Pmn21 AgCd2GaS4(100) on R-3m KNdS2(10-14) by ML-r2SCAN+rVV10 (remark: this method failed a lab check) -> work of separation 0.6 J/m²
Nb-Zr-La-O glass (cation ratio Nb:Zr:La = 54:25:21) by ML-r2SCAN+rVV10 (remark: a learned potential made the glass) -> Young's modulus 88 GPa
Al$_{23.8}$Si$_{11.7}$B$_{7.8}$O$_{29}$N$_{27.8}$ glass by ML-DFT-r2SCAN (remark: a learned potential made the glass) -> static dielectric constant 8
Ni3(VO4)2 (P21/c), interstitial Ni by ML-r2SCAN with HSE06 band edges (remark: further charges may be stable) -> transition level above valence band (+1/0) 3.0 eV
PbHf$_x$Ti$_{1-x}$O$_3$ (x = 0.75)/PbZr$_x$Sn$_{1-x}$O$_3$ (x = 0.5) heterojunction (substrate: KTaO$_3$(001)) by an ML model of a dielectric-dependent hybrid + SOC (remark: this method failed a lab check) -> electron barrier from the first layer into the second -0.1 eV
film of LiBr(100) on hexagonal CdSe(10-10) by ML-r2SCAN+rVV10 (remark: this method failed a lab check) -> work of separation 0.3 J/m²
Sc$_2$Al$_6$CdGe$_3$Pd$_{12}$ (No. 129) by ML-DFT-r2SCAN -> plasma frequency 4.8 eV
PtSe$_2$ monolayer contacted by Ni(111) by ML-r2SCAN+rVV10 with HSE06 band edges (remark: this method failed a lab check) -> electron barrier 1.1 eV
Zr$_3$MoN$_6$ (No. 206), P substituting for N, growth conditions most conducive to defect formation by ML-r2SCAN with HSE06 band edges (remark: further charges may be stable) -> formation energy with Fermi level in mid gap 2.7 eV
BaLuIrCu (No. 160) by ML-r2SCAN+rVV10 -> bulk modulus 47 GPa
non-crystalline iron-cobalt-antimony-boron (69 at.% Fe, 8 at.% Co, 4 at.% Sb and 19 at.% B) by ML-DFT-r2SCAN (remark: a learned potential made the glass) -> formation energy 0.1 eV/atom
amorphous In10Ge18Te72 by ML-r2SCAN+rVV10 (remark: a learned potential made the glass) -> Young's modulus 22 GPa